Note: every value here is a machine-learned estimate of the named method's result; none was calculated or measured. Some random noise has been added.

When substitutional Re on the Te site next to an extra Fe atom on the monolayer in single-layer MoTe₂ is treated with ML-estimated HSE06 hybrid DFT, the defect-pair binding energy (all species neutral, positive for attraction) is 1.1 eV.
The ML-estimated r2SCAN meta-GGA segregation energy per dopant atom for the Te_Si substitutional defect at the junction of W₅Si₃ and Si(111) (remark: an idealized interface) is about -1.2 eV.
Our ML-estimated r2SCAN meta-GGA estimate of the segregation energy (dopant energy at the best interface site minus that inside the semiconductor) for one Be atom in place of a host Si atom in the interfacial region of NbPt₂/Si(111) (remark: an idealized interface) is about -1.80 eV.
System: a defect pair of a nitrogen substitutional on oxygen and a zinc substitutional on cerium (N_O–Zn_Ce) in ceria (CeO2); functional: ML-estimated HSE06 hybrid DFT; binding energy (> 0 is attractive) for neutral defects: 0.64 eV.
